| compound | space group | case | theory | remark | result |
|---|---|---|---|---|---|
| scandium dihydride/zinc oxide (000-1) interface | - | - | ML-r²SCAN | - | interface energy -5.2 J/m² |
| barium monogermanide/zinc oxide (000-1) interface | - | - | ML-r²SCAN | - | interface energy -1.6 J/m² |
| In$_{0.5}$Al$_{0.1875}$Ga$_{0.3125}$As/Cd$_{0.125}$Zn$_{0.875}$Se heterostructure, (001) orientation, at the in-plane lattice constant of InP | - | - | ML-HSE06 with spin–orbit coupling | this method failed a lab check | hole barrier from the first layer into the second 0.7 eV |
| V$_2$RuPt | Cmmm | - | ML-r²SCAN | - | plasma frequency 4.8 eV |
| WN | P-6m2 | - | ML-r2SCAN, quasi-harmonic to first order | - | mean linear thermal expansion at 300 K by r2SCAN 8 10⁻⁶/K |
| CsBiO$_3$ | P6$_3$/mmc | - | ML-HSE | - | predicted band gap 2.6 eV |
| NaPtAsSeS | P2$_1$ | - | ML-r²SCAN | - | formation energy -0.7 eV per atom |
| silver gallium diselenide | I-42d | neutral vacancy on the Ga sublattice, Ga-rich regime | ML-r2SCAN+rVV10 | - | formation energy 3.7 eV |
| Gd2O(CN2)2 | C2/c | (11-1) surface, from the bulk band edges | ML-r²SCAN | - | ionization potential 6.0 eV |
| β-Ga$_{1.75}$In$_{0.25}$O$_3$/β-Ga$_{0.75}$Al$_{1.25}$O$_3$ heterostructure, (001) orientation, at the in-plane lattice constant of β-Al$_{0.5}$Ga$_{1.5}$O$_3$ | - | - | an ML model of a dielectric-dependent hybrid with spin–orbit coupling | this method failed a lab check | hole barrier from the first layer into the second 0.2 eV |
| amorphous Si49La42Zr9 oxynitride with 50% N | - | - | ML-r²SCAN | a learned potential made the glass | static dielectric constant 18 |
| Al$_2$CuSn$_4$Pt | Cmmm | - | ML-r²SCAN | - | predicted band gap 0.0 eV |
| Be5S4Se | Imm2 | - | ML-r²SCAN | - | electronic permittivity by r2SCAN 5.1 |
| H12C13S4N4 | P-3m1 | - | ML-r²SCAN | without LO-TO splitting | highest zone-center phonon frequency 3494 cm⁻¹ |
| Ni2SiO4 | I-42d | (110) surface | ML-r²SCAN | - | ionization potential 6.8 eV |
| Li$_2$Ti$_4$O$_9$ | C2/m | - | ML-r²SCAN | - | electronic permittivity by r2SCAN 4.5 |
| Sr$_6$CaHf(BO$_3$)$_6$ | R-3 | Sc at the Hf position | ML-HSE | further charges may be stable | transition level above valence band (0/-1) 0.8 eV |
| LaThGe3Ru3N | Pm-3m | - | ML-r²SCAN | - | resistivity at 300 K 33 μΩ cm |
| non-crystalline Zr$_{25.3}$B$_{13.1}$O$_{44.4}$N$_{17.3}$ | - | - | ML-r2SCAN+rVV10 | a learned potential made the glass | formation energy -2.7 eV/atom |
| Sc2Co3Ga | P63/mmc | - | ML-r²SCAN | - | formation energy -0.4 eV per atom |
| non-crystalline Si$_{30.1}$Ca$_{4.9}$O$_{65}$ | - | - | ML-r2SCAN+rVV10 | a learned potential made the glass | density 2.4 g/cm³ |
| germanium(II) sulfide | Pnma | vacancy on the Ge sublattice, at the allowed chemical potentials that minimize its formation energy | ML-r2SCAN+rVV10 with HSE06 band edges | further charges may be stable | formation energy with Fermi level in mid gap 0.5 eV |
| Ag2SiO3 | P212121 | Au on Si's site | ML-r2SCAN with HSE06 band edges | further charges may be stable | transition level above valence band (+1/0) 0.5 eV |
| gallium antimonide/GaSb$_{0.875}$As$_{0.125}$ heterostructure, (110) orientation, at the in-plane lattice constant of InAs | - | - | ML-HSE06 with spin–orbit coupling | this method failed a lab check | hole barrier from the first layer into the second 0.1 eV |